To the reader: each result here is what a machine-learned model estimates the named functional would give, not a calculation or measurement. Some random noise has been added.

For Cr occupying one Mo site and substitutional Pt on the Mo site on neighbouring sites in monolayer MoS2, we find the surrogate HSE06 pairing energy (isolated neutral defects minus neutral pair, positive if bound) to be 1.2 eV.
With surrogate HSE06, the pairing energy (isolated neutral defects minus neutral pair, positive if bound) for the nearest-neighbour pair of one Na atom in an interstitial position and one Fe atom in place of a host Ga atom in zinc-blende GaP is 0.4 eV.
Note on cuprite Cu2O with the C_Cu substitutional defect sitting right next to the Re_Cu substitutional defect: pair binding energy (energy of the isolated neutral defects minus that of the neutral pair) with surrogate HSE06 is 1.9 eV.
Here the pairwise binding energy for a defect pair in monolayer MoTe2 with substitutional F on the Mo site next to one F atom adsorbed on the sheet (remark: all defects neutral) is given by surrogate HSE06 as 2.02 eV.
With the surrogate HSE06 functional, the neutral-pair binding energy (positive when the pair is more stable than its separate neutral parts) for interstitial Li paired with the C-on-Si substitution at nearest-neighbour distance in zircon, ZrSiO4 works out to 2.0 eV.
Here the association energy (energy released on pairing, with all species neutral) for zinc-blende ZnS containing Nb occupying one Zn site and O substituting for S as nearest neighbours is given by surrogate HSE06 as 1.15 eV.
When an extra Cl atom between lattice sites directly beside the Mn_i defect in CaF2 (Fm-3m) is treated with surrogate HSE06, the neutral-pair binding energy is 7.1 eV.
The entry for interstitial Fe immediately neighbouring Cl at an interstitial site in rutile TiO2 (remark: all defects neutral) records the surrogate HSE06 defect-pair binding energy as 2.68 eV.
